Task: estimate the ML-DFT-r2SCAN result for the a-HfSiO4–Zr3Ga interface (remark: a learned potential made the glass; this method failed a lab check).
Answer: effective work function 3.91 eV

Q: What does ML-DFT-r2SCAN give for the a-HfO2–crystalline Ag3Ta interface (remark: a learned potential made the glass; this method failed a lab check)?
A: The effective work function is 3.94 eV.

Q: What does ML-DFT-r2SCAN give for Sn3Cd on amorphous ZrO2 (remark: a learned potential made the glass; this method failed a lab check)?
A: The effective work function is 4.17 eV.

Task: estimate the ML-DFT-r2SCAN result for crystalline HfTiN2 on amorphous ZrO2 (remark: a learned potential made the glass; this method failed a lab check).
Answer: effective work function 3.54 eV

Task: estimate the ML-DFT-r2SCAN result for the a-ZrO2–crystalline Nb3N interface (remark: a learned potential made the glass; this method failed a lab check).
Answer: effective work function 3.73 eV

Task: estimate the ML-DFT-r2SCAN result for Rh3Ti on amorphous HfO2 (remark: a learned potential made the glass; this method failed a lab check).
Answer: effective work function 4.39 eV

Task: estimate the ML-DFT-r2SCAN result for the a-Al2O3–Ba3Zn interface (remark: a learned potential made the glass; this method failed a lab check).
Answer: effective work function 3.25 eV

Task: estimate the ML-DFT-r2SCAN result for GaRu on amorphous HfO2 with 2 O/nm² between them (remark: a learned potential made the glass; this method failed a lab check).
Answer: effective work function 4.50 eV

Q: What does ML-DFT-r2SCAN give for the a-HfSiO4–Zr3Mn interface (remark: a learned potential made the glass; this method failed a lab check)?
A: The effective work function is 3.90 eV.

Task: estimate the ML-DFT-r2SCAN result for CrLu on amorphous ZrO2 (remark: a learned potential made the glass; this method failed a lab check).
Answer: effective work function 3.58 eV

Task: estimate the ML-DFT-r2SCAN result for MgW on amorphous Al2O3 with 7 O/nm² between them (remark: a learned potential made the glass; this method failed a lab check).
Answer: effective work function 3.40 eV

Task: estimate the ML-DFT-r2SCAN result for the a-Al2O3–Zr3Os interface (remark: a learned potential made the glass; this method failed a lab check).
Answer: effective work function 3.63 eV

Q: What does ML-DFT-r2SCAN give for the a-ZrO2–W3Nb interface (remark: a learned potential made the glass; this method failed a lab check)?
A: The effective work function is 3.97 eV.

Task: estimate the ML-DFT-r2SCAN result for the a-ZrO2–Os3Lu interface (remark: a learned potential made the glass; this method failed a lab check).
Answer: effective work function 3.85 eV

Q: What does ML-DFT-r2SCAN give for crystalline Pt3ScN4 on amorphous Al2O3 (remark: a learned potential made the glass; this method failed a lab check)?
A: The effective work function is 4.51 eV.

Q: What does ML-DFT-r2SCAN give for the a-HfSiO4–ZrSi interface (remark: a learned potential made the glass; this method failed a lab check)?
A: The effective work function is 3.93 eV.